Output of a DFT surrogate for real and hypothetical materials:

We ran ML-hybrid DFT (HSE06) on Mn2PbZn4SnO12 (Pmm2) and found that its estimated VBM–CBM gap is 2.05 eV.